Estimates from a network trained on simulations for materials that may not exist (not simulated directly):

a film of tetragonal TiGa3(112) on cubic SiGe(110) was studied in ML-r2SCAN+rVV10 with HSE06 band edges (remark: this method failed a lab check), where its electron barrier equals 0.76 eV.
MgScCuTeS2 (Cmcm) (at 300 K) was studied in ML-r2SCAN meta-GGA, where its isotopically pure lattice thermal conductivity equals 2.64 W/(m K).
Within ML-r2SCAN with HSE06 band edges, S on N's site in BiTa29N50 (Amm2) (in the growth that favours it most) (remark: further charges may be stable) is found to have a formation energy with Fermi level in mid gap of 1.49 eV.
Within ML-r2SCAN with HSE06 band edges, Cu vacancy in ErCuSe2 (Pnma) (remark: further charges may be stable; 4f levels left out) is found to have a transition level above valence band (0/-1) of 0.01 eV.
Within ML-HSE06 with spin-orbit coupling where it matters, averaged at 300 K, RbNa2TaO4 (I-42m, #121) (carriers: both) is found to have a mean hole mass in HSE06 of 6.2 mₑ.
Within ML-r2SCAN meta-GGA, La3In in contact with 4H-SiC(0001) is found to have an interface energy of 1.11 J/m².
Within ML-r2SCAN+rVV10, amorphous Ca0.44Al0.41P0.15O1.43 (remark: a learned potential made the glass) is found to have a formation energy of -3.21 eV/atom.
an In0.375Al0.4375Ga0.1875P/In0.0625Ga0.9375P0.75Sb0.25 heterostructure on a (001) Al0.5Ga0.5As substrate was studied in ML-HSE06 + spin-orbit coupling (remark: this method failed a lab check), where its electron barrier from the first layer into the second equals 0.18 eV.
Na3InSe3 (Pnma, #62) was studied in ML-r2SCAN meta-GGA, where its electronic permittivity by r2SCAN equals 4.56.
crystalline Nb3Ru/Al2O3 was studied in ML-r2SCAN meta-GGA (remark: a learned potential made the glass), where its unrelaxed work of separation equals 2.91 J/m².
Within ML-r2SCAN meta-GGA, YTaO4 (C2/c) is found to have an electronic permittivity by r2SCAN of 4.31.
Within ML-r2SCAN meta-GGA, Na3BiSc2S6 (C2/m) is found to have a mean electron effective mass of 1.32 m_e.
MgPt7In2P2 (I4/mmm) was studied in ML-r2SCAN meta-GGA, where its formation energy equals -0.62 eV/atom.
Within ML-r2SCAN with HSE06's shift, amorphous Ge0.13Te0.33Se0.54 (remark: a learned potential made the glass; this method failed a lab check) is found to have an estimated Tauc gap of 1.02 eV.
Within ML-r2SCAN+rVV10, C8H16CuN8Fe (P-1, #2) is found to have a mean electron effective mass of 30 m_e.
Fm-3m TiN(100) on P4/mmm MnPt(101) was studied in ML-r2SCAN+rVV10 (remark: this method failed a lab check), where its work of separation equals 2.00 J/m².
Within ML-r2SCAN meta-GGA, CaAlAtO6 (P-31c, #163) is found to have a mean electron effective mass of 0.86 m_e.
The (321) face of TaNb6Mg (Pm-3, #200) was studied in ML-r2SCAN meta-GGA, where its work function equals 3.75 eV.
A dilute Se solute in V (Im-3m, #229) was studied in ML-r2SCAN meta-GGA, where its heat of solution from its element equals -1.10 eV.
a GaSb0.4375As0.5625/In0.8125Ga0.1875As0.4375P0.5625 heterostructure on a (001) In0.625Al0.375As substrate was studied in ML-HSE06 + spin-orbit coupling (remark: this method failed a lab check), where its hole barrier from the first layer into the second equals 0.56 eV.
the GaPO4(01−12) (berlinite structure)–Sn(100) interface was studied in ML-r2SCAN+rVV10 with HSE06 band edges, where its electron barrier equals 2.42 eV.
Within ML-HSE06 + spin-orbit coupling, an InAs/CdS heterostructure on a (110) InP substrate (remark: this method failed a lab check) is found to have a hole barrier from the first layer into the second of 1.56 eV.
amorphous hafnium yttrium aluminum oxynitride (Y/(Hf+Y+Al) = 0.3, Al/(Hf+Y+Al) = 0.09, N/(N+O) = 0.19) was studied in ML-r2SCAN+rVV10 (remark: a learned potential made the glass), where its Young's modulus equals 139 GPa.
Within ML-HSE06 + spin-orbit coupling, AlP/ZnTe on GaSb(001) (remark: this method failed a lab check) is found to have an electron barrier from the first layer into the second of 1.03 eV.
Within ML-HSE06 + spin-orbit coupling, a GaAs/In0.3125Ga0.6875As0.5P0.5 heterostructure on a (001) In0.25Al0.75P substrate (remark: this method failed a lab check) is found to have a hole barrier from the first layer into the second of 0.17 eV.
monolayer HfSe2 on Pt3Sn(111) was studied in ML-r2SCAN+rVV10 with HSE06 band edges (remark: this method failed a lab check), where its electron barrier equals 0.32 eV.
The (310) face of Zr8OP3 (Cmmm, #65) was studied in ML-r2SCAN meta-GGA, where its work function equals 3.65 eV.
Within ML-r2SCAN+rVV10, Ba3Na2GeSb2P2 (Ibam) is found to have a mean lattice thermal conductivity with one isotope of each element at 300 K by the Boltzmann equation in r2SCAN of 1.32 W/(m K).
The (100) face of Ba2AgAu6Bi (C2/m, #12) was studied in an ML model of the study of adsorption in HSE06+D4 (starting from r2SCAN's structures), where its adsorption energy of S by HSE06+D4 equals -1.31 eV.
Ag2Al3 (R-3m, #166) was studied in ML-r2SCAN meta-GGA, where its bulk modulus equals 100 GPa.
amorphous Al0.47Nb0.23Zr0.16Si0.14O1.88 was studied in ML-r2SCAN+rVV10 (remark: a learned potential made the glass), where its Young's modulus equals 113 GPa.
Within ML-r2SCAN with HSE06 band edges, N on O's site in YScO3 (Pnma) (in the growth that favours it most) (remark: further charges may be stable) is found to have a formation energy with Fermi level in mid gap of 1.28 eV.